{"compound": "Ba2GeP2", "space_group": "P21/c", "method": "ML-hybrid DFT (HSE06)", "estimated band gap [eV]": 0.96}
{"compound": "Sc3AcO6", "space_group": "Cmc21", "method": "ML-hybrid DFT (HSE06)", "estimated band gap [eV]": 5.22}
{"compound": "tetragonal FeCd8K6Te9As2", "space_group": "P-4m2", "method": "ML-hybrid DFT (HSE06)", "estimated band gap [eV]": 1.53}
{"compound": "orthorhombic Hg4Mn11GeTe16", "space_group": "C222", "method": "ML-GW (G0W0 from r2SCAN)", "estimated band gap [eV]": 0.93}
{"compound": "triclinic ZnNpMgRb3S6", "space_group": "P1", "method": "ML-hybrid DFT (HSE06)", "estimated band gap [eV]": 1.88}
{"compound": "Y6ZnSe4", "space_group": "Cmcm", "method": "ML-hybrid DFT (HSE06)", "estimated band gap [eV]": 0.00}
{"compound": "tetragonal ordered In0.8Ga0.2I", "space_group": "I4/m", "method": "ML-hybrid DFT (HSE06)", "estimated band gap [eV]": 1.57}
{"compound": "AgIn2AsSe2", "space_group": "I-4m2", "method": "ML-hybrid DFT (HSE06)", "estimated band gap [eV]": 0.55}
{"compound": "monoclinic BiCs2F5", "space_group": "P21/c", "method": "ML-hybrid DFT (HSE06)", "estimated band gap [eV]": 6.00}
{"compound": "tetragonal BiCaNa", "space_group": "P4/nmm", "method": "an ML model of an optimally tuned hybrid with spin-orbit coupling", "estimated band gap [eV]": 1.16}
{"compound": "Li2Ca3Be12SiN12", "space_group": "P-31m", "method": "ML-hybrid DFT (HSE06)", "estimated band gap [eV]": 3.96}
{"compound": "orthorhombic Ni4Cd2Mg4Se5S5", "space_group": "Pna21", "method": "ML-DD-r2SCANH with spin-orbit coupling", "estimated band gap [eV]": 1.98}
{"compound": "monoclinic NbTiSc2N5", "space_group": "Pc", "method": "ML-hybrid DFT (HSE06)", "estimated band gap [eV]": 1.21}
{"compound": "orthorhombic Cu3Zn3V2Te8", "space_group": "Pnnm", "method": "ML-hybrid DFT (HSE06)", "estimated band gap [eV]": 0.87}
{"compound": "triclinic Ag8Al9Rb2BC4O28", "space_group": "P-1", "method": "ML-hybrid DFT (HSE06)", "estimated band gap [eV]": 3.22}
{"compound": "rhombohedral ordered Mg0.8Zn0.2Se", "space_group": "R3m", "method": "ML-HSE06 with spin-orbit coupling", "estimated band gap [eV]": 2.91}